Machine-learning estimates, not calculations

When Ti(0001) on Ta2Si(101) (CuAl2 structure) is calculated with ML-r²SCAN+rVV10 (remark: this method has passed no lab check, and failed one on pairs that react), the work of interfacial separation per unit area is 4.81 J m-2.

We ran ML-r²SCAN+rVV10 on Cmcm ScGe(111) on F-43m GaP(110) (remark: this method failed a lab check: work of separation) and found that its interface separation energy is 1.22 J m-2.

We ran ML-r²SCAN+rVV10 on R-3m As(0001) on I41/amd YSi2(103) and found that its interface separation energy is 0.66 J m-2.

We ran ML-r²SCAN+rVV10 on cubic ScNiSb (110) on tetragonal CuInSe2 (110) and found that its interface separation energy is 1.75 J m-2.